Machine-learning estimates, not calculations

NbRu(101) (P4/mmm) on top of TlBiTe<sub>2</sub>(0001) (R-3m)
functional: ML-predicted r2SCAN+rVV10
remark: this method failed a lab check: work of separation
work of separation: 1.7 J/m²

Na<sub>2</sub>Te(110) (Fm-3m) on top of KI(100) (Fm-3m)
functional: ML-predicted r2SCAN+rVV10
work of separation: 0.3 J/m²

Pnma NiSi(011) on I4/mmm HfH2(112)
functional: ML-predicted r2SCAN+rVV10
work of separation: 3.4 J/m²

VFeSb(100) (F-43m) on top of LiAlSi(100) (F-43m)
functional: ML-predicted r2SCAN+rVV10
work of separation: 3.1 J/m²

Cr<sub>2</sub>AlC(0001) (P6<sub>3</sub>/mmc) on top of Al<sub>4</sub>CO<sub>4</sub>(110) (Cmc2<sub>1</sub>)
functional: ML-predicted r2SCAN+rVV10
remark: this method failed a lab check: work of separation
work of separation: 1.2 J/m²

I4/mcm Fe2B(101) on P3121 BeF2(10-10)
functional: ML-predicted r2SCAN+rVV10
remark: this method failed a lab check: work of separation
work of separation: 0.7 J/m²

Fm-3m NaH(100) on Pa-3 MgSe2(100)
functional: ML-predicted r2SCAN+rVV10
work of separation: 0.4 J/m²

Fm-3m NiSi2(111) on Cmcm ZrSi2(001)
functional: ML-predicted r2SCAN+rVV10
work of separation: 2.2 J/m²